Machine-learned estimates follow: all values approximate what the named method would give, and none is a calculation or measurement. Some random noise has been added.

System: the complex formed by a N interstitial defect and a Si substitutional on O in rutile O2Ti; functional: estimated HSE; complex binding energy (> 0 is attractive) for neutral pair from neutral constituents: 5.02 eV.
Property: binding energy of the complex (neutral pair from neutral constituents, energy cost of separating the pair); system: Al on Sc's site next to interstitial Zn in cubic Sc2O3 (Ia-3); estimated HSE value: 1.5 eV.
The estimated HSE association energy (> 0 is attractive) for neutral defects for Fe$_\text{Al}$-Ge$_\text{La}$ in rhombohedral lanthanum aluminium oxide (R$\bar{3}$c, no. 167) is about 0.4 eV.
If estimated HSE is used for substitutional cadmium on the germanium site adjacent to substitutional chromium on the germanium site in rutile germanium(IV) oxide (P42/mnm), the resulting pair binding energy for neutral defects (energy cost of separating the pair) is 1.5 eV.
In the estimated HSE description of Bi on the Mo sublattice and Sb substituting for Mo in adjacent positions in the 1L MoTe2 lattice, the neutral binding energy (referenced to the two isolated neutral defects, positive if pairing is favoured) is 1.16 eV.
At the estimated HSE level, the complex binding energy (neutral pair from neutral constituents, positive if bound) for the Ca(Al)-Cu(Al) complex in zincblende AlAs is about 0.4 eV.
In the estimated HSE description of the Li-Nb pair (Li(Al)–Nb(i)) in wurtzite aluminum nitride (No. 186), the binding energy Eb (neutral defects, positive means attraction) is 9.39 eV.
Our estimated HSE estimate of the pair binding energy (neutral pair from neutral constituents, > 0 is attractive) for Ni on Si's site next to Sb on C's site in 3C-SiC (F-43m) is 3.36 eV.
Within estimated HSE, the pairing energy (energy cost of separating the pair) for neutral pair from neutral constituents for interstitial B next to interstitial Ru in zinc-blende CdTe (F-43m) comes to 3.6 eV.
The estimated HSE result for the pair binding energy (neutral pair from neutral constituents, positive if bound) of the As–Mn complex (As_Ce–Mn_i) in ceria (cerium(IV) oxide) is 3.8 eV.
Using estimated HSE, we find that the binding energy (positive if they attract) (between neutral defects) for a Br atom occupying an As lattice site adjacent to an Al vacancy defect in zinc-blende aluminium arsenide is 3.7 eV.
Estimated HSE binding energy (positive if they attract) (between neutral defects) for Hf on In's site next to interstitial Mn in CuAu-I ordered InGaAs2 (P-4m2, an ordered alloy): about 1.0 eV.
The estimated HSE binding energy (neutral defects, positive = bound) for the Pd_Ga-S_As associate in CuAu-type InGaAs2 (long-range-ordered alloy) is 1.0 eV.
